Rough figures, taken from calculations and perturbed at random

3C-SiC [F-43m], nearest-neighbour configuration of the O_C substitutional defect and Al at a site normally held by Si
functional: approximate HSE06
binding energy for Al_Si(-1) + O_C(+2) → Al_Si–O_C(+1): 1.91 eV

polar orthorhombic HfO2 [Pca21], oxygen vacancy beside substitutional nitrogen on the oxygen sublattice
functional: approximate HSE06
remark: a level of N_O–v_O may be missing
association energy for N_O(-1) + v_O(+2) → N_O–v_O(+1): 0.82 eV

diamond cubic Si, Bi on Si's site next to Sb on Si's site
functional: approximate HSE06
transition level above valence band (+2/+1): 1 eV

GaN, Ta interstitial [+2], wurtzite, unpaired electrons: 1
functional: approximate r2SCAN
migration energy (within the (0 0 1) plane): 1.32 eV